- orthorhombic Pt₃Ge₂(001)/cubic BAs(110): ML-r2SCAN+rVV10 (remark: this method failed a lab check) work of interfacial separation 1.72 J/m2
- monoclinic ZrTe₃(001)/rhombohedral Th₃N₄(0001): ML-r2SCAN+rVV10 (remark: this method failed a lab check) work of interfacial separation 0.52 J/m2
- I4/mmm ZrH2(101) on I-42d CuInSe2(110): ML-r2SCAN+rVV10 (remark: this method failed a lab check) work of interfacial separation 1.16 J/m2
- Pm-3m NdCd(100) on Fd-3m Si(100), fit 2: ML-r2SCAN+rVV10 (remark: this method failed a lab check) work of interfacial separation 2.77 J/m2